Co2AlZn2 (P-3m1), neutral Al vacancy, Al-rich; ML-DFT-r2SCAN; formation energy: 2.60 eV
SnThRa₂O₆ (Fm-3m), neutral oxygen vacancy (VO), O-rich conditions; ML-DFT-r2SCAN; formation energy: 5.17 eV
La2ZnGa4Te5S5 (Fd-3m), neutral S vacancy, S-rich; ML-r2SCAN+rVV10; formation energy: 2.77 eV
SnCa₂GeN₄ (Pmn2₁), neutral calcium vacancy (VCa), Ca-rich conditions; ML-DFT-r2SCAN; formation energy: 5.85 eV
NiAg2Zn5 (I4/mmm), neutral Ag vacancy, Ag-rich; ML-DFT-r2SCAN; formation energy: 0.38 eV
CoNbSi (Pnma), neutral silicon vacancy (VSi), Si-rich conditions; ML-DFT-r2SCAN; formation energy: 4.46 eV
BaO2 (I4/mmm), neutral O vacancy, O-rich; ML-DFT-r2SCAN; formation energy: 0.72 eV
Cs5KN2 (P63/mmc), neutral K vacancy, K-rich; ML-r2SCAN+rVV10; formation energy: 0.92 eV
Au₄LaSr (Immm), neutral strontium vacancy (VSr), Sr-rich conditions; ML-DFT-r2SCAN; formation energy: 3.17 eV
PtAlRh₂ (P4/mmm), neutral aluminum vacancy (VAl), Al-rich conditions; ML-DFT-r2SCAN; formation energy: 4.11 eV
AcFrSe₂ (R-3m), neutral selenium vacancy (VSe), Se-rich conditions; ML-r2SCAN+rVV10; formation energy: 5.09 eV
KAl₁₁O₁₈H₂ (R-3m), neutral oxygen vacancy (VO), O-rich conditions; ML-DFT-r2SCAN; formation energy: 5.84 eV